These calculated values have been blurred a little, so none is exact.

[approximate r2SCAN meta-GGA] The lowest energy found relative to the nearest pair (charge -2, 4.0 Å apart) for lanthanum at the hafnium position next to nitrogen at the oxygen position in ferroelectric orthorhombic HfO₂ is about -0.25 eV.
The approximate r2SCAN+rVV10 with HSE06 band edges functional places the conduction offset (film less substrate) for a film of MgO(100) (Fm3̄m) on RbLuSe₂(0001) (R3̄m) at -0.40 eV.
Q: What is the approximate r2SCAN+rVV10 unrelaxed work of separation for the Zn(0001)–ML PdSe₂ interface? A: about 0.27 J/m².
The predicted hole barrier for the a-Pr₀.₇Al₀.₃O₁.₅/Ge₇Sn heterojunction (remark: a learned potential made the glass; this method failed its lab check; 4f levels left out), using approximate r2SCAN with hybrid band edges, is about 2.14 eV.
Here the segregation energy per defect for a Σ3(111) copper grain boundary modeled in a 2-fold supercell with an interstitial oxygen impurity at site 1 is given by approximate r2SCAN meta-GGA as -0.59 eV.
Here the binding energy (positive if they attract) (Ge_Si(0) + v_N(+1) → Ge_Si–v_N(+1)) for germanium at the silicon position next to a nitrogen-site vacancy in beta-Si₃N₄ is given by approximate PBE0 as about 1.30 eV.
With the approximate HSE06 hybrid DFT functional, the binding energy (positive if they attract) (Fermi level at the conduction band's bottom) for zirconium at the gallium position next to zirconium at the gallium position in β-Ga₂O₃ (No. 12) works out to about -0.47 eV.
Going by approximate HSE06 hybrid DFT, the binding energy (positive if they attract) (O_i(-1) + O_i(0) → O_i–O_i(-1)) for oxygen at an interstitial site next to oxygen at an interstitial site in beta-Si₃N₄ (remark: O_i–O_i can rearrange into a lower defect) should be 2.0 eV.
For Sb_Si at the a-Ni₀.₅₀Si₀.₅₀/Si contact (plane 3, site 1, 4 Si neighbours, sample 1), approximate HSE06 (Ansatz, unrelaxed) gives the segregation energy from the bulk as about -0.77 eV.
Note that the approximate r2SCAN meta-GGA segregation energy at the deepest site for Ru alloyed with Sr (T = 400 K) is -2.42 eV.
The unrelaxed work of separation obtained with approximate r2SCAN+rVV10 for monolayer GaTe on RhTe2 is 0.0 J/m².
